Surrogate-model predictions

At the surrogate r²SCAN+rVV10 level, a tetragonal BaTiO3(100)/orthorhombic AgCuS(010) stack shows a work of separation of 0.6 J/m².

At the surrogate r²SCAN+rVV10 level, a tetragonal TaO2(110)/rhombohedral RbErS2(0001) stack (remark: this method failed a lab check: work of separation) shows a work of separation of 0.3 J/m².

At the surrogate r²SCAN+rVV10 level, a cubic TiIr3(110)/fluorite ThO2(110) stack (remark: this method failed a lab check: work of separation) shows a work of separation of 2.3 J/m².

At the surrogate r²SCAN+rVV10 level, a tetragonal Ta5Si3(101)/orthorhombic ZrSi(001) stack shows a work of separation of 4.4 J/m².

At the surrogate r²SCAN+rVV10 level, an orthorhombic LiC(011)/cubic NaBr(100) stack shows a work of separation of 0.3 J/m².

According to surrogate r²SCAN+rVV10, a cubic HfC(100)/orthorhombic Y3Ge5(001) stack has a work of separation of 1.9 J/m².

According to surrogate r²SCAN+rVV10, a TiSi2(010) [Fddd]/tetragonal BaCu2O2(001) stack (remark: this method failed a lab check: work of separation) has a work of separation of 2.3 J/m².

At the surrogate r²SCAN+rVV10 level, an orthorhombic AlO2H(100)/rhombohedral SrNiF6(11-20) stack shows a work of separation of 0.6 J/m².

According to surrogate r²SCAN+rVV10, a rhombohedral KNdTe2(0001)/rhombohedral Sr2NI(11-20) stack has a work of separation of 0.4 J/m².

At the surrogate r²SCAN+rVV10 level, an orthorhombic AlGaN2(100) [wurtzite (11-20)]/tetragonal Ba2ZrO4(110) stack shows a work of separation of 2 J/m².

According to surrogate r²SCAN+rVV10, a hexagonal LiPd(0001)/tetragonal Zr2Si(101) stack has a work of separation of 3.5 J/m².

According to surrogate r²SCAN+rVV10, a tetragonal TaO2(100)/orthorhombic Li2PdO2(001) stack (remark: this method failed a lab check: work of separation) has a work of separation of 1.6 J/m².

According to surrogate r²SCAN+rVV10, C2/m Pt3Si(10-1) on Pm-3m Rb3AuO(110) (remark: this method failed a lab check: work of separation) has a work of separation of 2.3 J/m².

According to surrogate r²SCAN+rVV10, a hexagonal NbSe2(0001)/rhombohedral Ba2NF(0001) stack (remark: this method failed a lab check: work of separation) has a work of separation of 0.7 J/m².

At the surrogate r²SCAN+rVV10 level, a cubic BaTe(100)/orthorhombic Rb2Se3(010) stack shows a work of separation of 0.3 J/m².

According to surrogate r²SCAN+rVV10, the WSi2(110)–Ca(001) interface (remark: this method has passed no lab check, and failed one on pairs that react) has a work of separation of 2.1 J/m².

According to surrogate r²SCAN+rVV10, a NaTl-type LiGa(100)/delafossite PtCoO2(11-20) stack has a work of separation of 2.7 J/m².

According to surrogate r²SCAN+rVV10, a hexagonal Ru2B3(10-10)/rhombohedral GeTe(11-20) stack (remark: this method failed a lab check: work of separation) has a work of separation of 1.7 J/m².

At the surrogate r²SCAN+rVV10 level, Cmc21 Ag2GeS3(100) on R-3m ScAlCO(01-12) shows a work of separation of 0.8 J/m².

According to surrogate r²SCAN+rVV10, a cubic CoAl(110)/trigonal TiSe2(0001) stack has a work of separation of 1.1 J/m².

At the surrogate r²SCAN+rVV10 level, the N-ended MoN(11−20)–Sr(001) interface (remark: this method has passed no lab check, and failed one on pairs that react) shows a work of separation of 2.1 J/m².

According to surrogate r²SCAN+rVV10, a fcc Pd(111)/cubic Co2MnSi(110) stack has a work of separation of 4.4 J/m².

At the surrogate r²SCAN+rVV10 level, a cubic Fe3O4(100)/orthorhombic VB(010) stack shows a work of separation of 4.6 J/m².

According to surrogate r²SCAN+rVV10, a tetragonal SrS2(112)/cubic Mg2Sn(110) stack has a work of separation of 1.3 J/m².

At the surrogate r²SCAN+rVV10 level, a cubic ScSe(100)/cubic LuNiSb(100) stack (remark: this method failed a lab check: work of separation) shows a work of separation of 1.2 J/m².

According to surrogate r²SCAN+rVV10, an orthorhombic AuSn4(010)/orthorhombic PtGe2(101) stack has a work of separation of 1.5 J/m².

At the surrogate r²SCAN+rVV10 level, P42/mnm TaO2(100) on Pm-3m VTc(111) shows a work of separation of 2.6 J/m².

At the surrogate r²SCAN+rVV10 level, a trigonal MgBe2N2(0001)/cubic C(100) stack shows a work of separation of 1.7 J/m².

At the surrogate r²SCAN+rVV10 level, a cubic TbHg(111)/cubic Ge(111) stack (remark: this method failed a lab check: work of separation) shows a work of separation of 2.3 J/m².

According to surrogate r²SCAN+rVV10, P6/mmm SrAg5(0001) on P63/mmc Os(10-11) has a work of separation of 3.3 J/m².

According to surrogate r²SCAN+rVV10, a cubic La(100)/cubic FeRh(100) stack has a work of separation of 3.2 J/m².

At the surrogate r²SCAN+rVV10 level, a fluorite-type PrH2(111)/rhombohedral InF3(0001) stack (remark: this method failed a lab check: work of separation) shows a work of separation of 2.2 J/m².